## Hf₀.₅₄Ti₀.₂₄Nb₀.₂₂O₂.₁₁ glass
ML-r2SCAN with HSE06's shift results
remark: a learned potential made the glass; this method failed a lab check
estimated Tauc optical gap: 4.23 eV

## Hf₀.₅₆La₀.₄₄O₁.₇₈ glass
ML-r2SCAN with HSE06's shift results
remark: a learned potential made the glass; this method failed a lab check
estimated Tauc optical gap: 5.43 eV

## La₀.₄₃Zr₀.₃₃Al₀.₁₅Si₀.₀₉O₁.₇₁ glass
ML-r2SCAN with HSE06's shift results
remark: a learned potential made the glass; this method failed a lab check
estimated Tauc optical gap: 5.44 eV

## Ge₂₄S₁₃Se₁₅Si₄₈ glass
ML-r2SCAN with HSE06's shift results
remark: a learned potential made the glass; this method failed a lab check
estimated Tauc optical gap: 1.18 eV

## Hf₀.₄₈Si₀.₃₆Zr₀.₁₆OxNy glass (N/(N+O) = 0.3)
ML-r2SCAN with HSE06's shift results
remark: a learned potential made the glass; this method failed a lab check
estimated Tauc optical gap: 3.90 eV

## Hf₀.₅₁Si₀.₄₉OxNy glass (N/(N+O) = 0.38)
ML-r2SCAN with HSE06's shift results
remark: a learned potential made the glass; this method failed a lab check
estimated Tauc optical gap: 4.03 eV

## Ge₄₁S₂₆Te₃₃ glass
ML-r2SCAN with HSE06's shift results
remark: a learned potential made the glass; this method failed a lab check
estimated Tauc optical gap: 0.69 eV

## Y₀.₇₇La₀.₁Hf₀.₀₇Zr₀.₀₆OxNy glass (N/(N+O) = 0.12)
ML-r2SCAN with HSE06's shift results
remark: a learned potential made the glass; this method failed a lab check
estimated Tauc optical gap: 3.76 eV

## amorphous Ge24Zn5Se71
ML-r2SCAN with HSE06's shift results
remark: a learned potential made the glass; this method failed a lab check
estimated Tauc optical gap: 1.70 eV

## amorphous Hf53Al28Si19 oxynitride with 35% N
ML-r2SCAN with HSE06's shift results
remark: a learned potential made the glass; this method failed a lab check
estimated Tauc optical gap: 3.99 eV

## Ti₀.₇₅Pb₀.₁₈Si₀.₀₇O₁.₈₂ glass
ML-r2SCAN with HSE06's shift results
remark: a learned potential made the glass; this method failed a lab check
estimated Tauc optical gap: 3.80 eV

## amorphous Hf49Zn30B21 oxide
ML-r2SCAN with HSE06's shift results
remark: a learned potential made the glass; this method failed a lab check
estimated Tauc optical gap: 5.13 eV

## amorphous Hf60Si25Ta15 oxide
ML-r2SCAN with HSE06's shift results
remark: a learned potential made the glass; this method failed a lab check
estimated Tauc optical gap: 5.20 eV

## Y₀.₆Nb₀.₄O₁.₉ glass
ML-r2SCAN with HSE06's shift results
remark: a learned potential made the glass; this method failed a lab check
estimated Tauc optical gap: 4.55 eV

## As₅₀Ga₂₉Se₁₇Te₄ glass
ML-r2SCAN with HSE06's shift results
remark: a learned potential made the glass; this method failed a lab check
estimated Tauc optical gap: 1.06 eV

## Ba₀.₈₂Ge₀.₁₅La₀.₀₃O₁.₁₆₅ glass
ML-r2SCAN with HSE06's shift results
remark: a learned potential made the glass; this method failed a lab check
estimated Tauc optical gap: 3.88 eV

## As₁₄S₇₉Te₇ glass
ML-r2SCAN with HSE06's shift results
remark: a learned potential made the glass; this method failed a lab check
estimated Tauc optical gap: 1.80 eV

## Ti₀.₅₇Si₀.₃₄Hf₀.₀₉O₂ glass
ML-r2SCAN with HSE06's shift results
remark: a learned potential made the glass; this method failed a lab check
estimated Tauc optical gap: 4.32 eV

## Ti₀.₅₃Ta₀.₃₄Zr₀.₀₈Al₀.₀₅O₂.₁₄₅ glass
ML-r2SCAN with HSE06's shift results
remark: a learned potential made the glass; this method failed a lab check
estimated Tauc optical gap: 4.21 eV

## Hf₀.₃₆La₀.₃₃Al₀.₃₁O₁.₆₈ glass
ML-r2SCAN with HSE06's shift results
remark: a learned potential made the glass; this method failed a lab check
estimated Tauc optical gap: 5.65 eV

## amorphous Al41B25Si19Zr15 oxynitride with 45% N
ML-r2SCAN with HSE06's shift results
remark: a learned potential made the glass; this method failed a lab check
estimated Tauc optical gap: 3.96 eV

## Ge₁₀Sb₁₉Te₇₁ glass
ML-r2SCAN with HSE06's shift results
remark: a learned potential made the glass; this method failed a lab check
estimated Tauc optical gap: 0.54 eV

## amorphous La63Al37 oxide
ML-r2SCAN with HSE06's shift results
remark: a learned potential made the glass; this method failed a lab check
estimated Tauc optical gap: 5.40 eV

## amorphous Si55Li37Pd8 oxide
ML-r2SCAN with HSE06's shift results
remark: a learned potential made the glass; this method failed a lab check
estimated Tauc optical gap: 4.55 eV

## Hf₀.₇₄Nb₀.₂₆O₂.₁₃ glass
ML-r2SCAN with HSE06's shift results
remark: a learned potential made the glass; this method failed a lab check
estimated Tauc optical gap: 4.36 eV

## Sc₀.₄₉Ta₀.₃₅Hf₀.₁₆O₁.₉₃ glass
ML-r2SCAN with HSE06's shift results
remark: a learned potential made the glass; this method failed a lab check
estimated Tauc optical gap: 4.95 eV

## amorphous Hf77Lu13Ti10 oxide
ML-r2SCAN with HSE06's shift results
remark: a learned potential made the glass; this method failed a lab check
estimated Tauc optical gap: 4.43 eV

## Hf₀.₇₃Sr₀.₂₇O₁.₇₃ glass
ML-r2SCAN with HSE06's shift results
remark: a learned potential made the glass; this method failed a lab check
estimated Tauc optical gap: 5.53 eV

## amorphous Zr80Si20 oxide
ML-r2SCAN with HSE06's shift results
remark: a learned potential made the glass; this method failed a lab check
estimated Tauc optical gap: 5.23 eV

## amorphous Ga24In10Te66
ML-r2SCAN with HSE06's shift results
remark: a learned potential made the glass; this method failed a lab check
estimated Tauc optical gap: 0.84 eV

## As₄S₇₂Se₂₄ glass
ML-r2SCAN with HSE06's shift results
remark: a learned potential made the glass; this method failed a lab check
estimated Tauc optical gap: 2.10 eV

## Te₀.₇₈Na₀.₁₃Ba₀.₀₉O₁.₇₁₅ glass
ML-r2SCAN with HSE06's shift results
remark: a learned potential made the glass; this method failed a lab check
estimated Tauc optical gap: 3.63 eV